Rough figures, taken from calculations and perturbed at random

| Formula | Symmetry | System | Method | E_m (3D) [eV] |
|---|---|---|---|---|
| Y2O3 | Ia-3 | Cl migration by the vacancy mechanism, bixbyite, on O's site, paired with a vacancy of O, charge +3 | approximate r2SCAN meta-GGA | 2.03 |